ML estimates for known or invented materials (not calculations).

Crystal & Functional & Remark & Electron barrier [eV] \\
\hline
amorphous Sc0.6Zr0.4O1.7 on Si3Ge & ML-r²SCAN with hybrid band edges & a learned potential made the glass; this method failed a lab check & 1.64 \\
a-Lu$_{0.8}$Ti$_{0.2}$O$_{1.6}$ in contact with GaN & ML-r²SCAN with hybrid band edges & a learned potential made the glass; this method failed a lab check & 1.39 \\
a-Hf$_{0.8}$Al$_{0.2}$O$_{1.38}$N$_{0.35}$ in contact with MoS$_2$ monolayer & ML-r²SCAN with hybrid band edges & a learned potential made the glass; this method failed a lab check & 2.07 \\
a-Ta$_{0.8}$Ti$_{0.2}$O$_{2.4}$ in contact with Si & ML-r²SCAN with hybrid band edges & a learned potential made the glass; this method failed a lab check & 0.50 \\
a-Zr$_{0.6}$Hf$_{0.4}$O$_2$ in contact with 4H-SiC & ML-r²SCAN with hybrid band edges & a learned potential made the glass; this method failed a lab check & 0.50 \\
a-La$_{0.6}$Be$_{0.4}$O$_{1.3}$ in contact with 4H-SiC & ML-r²SCAN with hybrid band edges & a learned potential made the glass; this method failed a lab check & 0.60 \\
a-Lu$_2$Zr$_2$O$_7$ in contact with GaN & ML-r²SCAN with hybrid band edges & a learned potential made the glass; this method failed a lab check & 1.51 \\
a-Sc$_{0.8}$Ti$_{0.2}$O$_{1.6}$ in contact with Ge & ML-r²SCAN with hybrid band edges & a learned potential made the glass; this method failed a lab check & 2.19 \\
a-Sc$_{0.9}$Hf$_{0.1}$O$_{1.55}$ in contact with InP & ML-r²SCAN with hybrid band edges & a learned potential made the glass; this method failed a lab check & 2.57 \\
amorphous Zr0.8Al0.2O1.38N0.35 on monolayer MoS2 & ML-r²SCAN with hybrid band edges & a learned potential made the glass; this method failed a lab check & 1.69 \\
amorphous Si0.8Y0.2O1.9 on monolayer WS2 & ML-r²SCAN with hybrid band edges & a learned potential made the glass; this method failed a lab check & 2.47 \\
a-Ti$_{0.6}$La$_{0.4}$N$_{1.8}$ in contact with GaN & ML-r²SCAN with hybrid band edges & a learned potential made the glass; this method failed a lab check & 0.13 \\